- Na₆MgFe₂O₃ (space group I4₁md): ML-r2SCAN meta-GGA bulk modulus 39.0 GPa
- Sc₂Ti₆V₄Ga₃Si (space group R3): ML-r2SCAN meta-GGA bulk modulus 109 GPa
- ScTiN₂ (space group Fd3̄m): ML-r2SCAN meta-GGA bulk modulus 254 GPa
- LuSbS₃ (space group P2₁/m): ML-r2SCAN+rVV10 bulk modulus 36.3 GPa